Surrogate-model predictions

V(110)/NaF(110) (rock salt type) interface by estimated r²SCAN+rVV10 (remark: this method failed a lab check: a work of adhesion's change between two substrates) => work of separation 0.8 J/m²
hexagonal MoC(10-10)/tetragonal AlInAs$_2$(112) [zincblende (110)] interface by estimated r²SCAN+rVV10 (remark: this method failed a lab check: work of separation) => work of separation 1.8 J/m²
Pmmn Cu3Al(100) on R-3m CaGa2As2(11-20) by estimated r²SCAN+rVV10 (remark: this method failed a lab check: work of separation) => work of separation 1.6 J/m²
α-Al(100)/orthorhombic Bi$_2$TeO$_6$(110) interface by estimated r²SCAN+rVV10 (remark: this method failed a lab check: work of separation) => work of separation 4 J/m²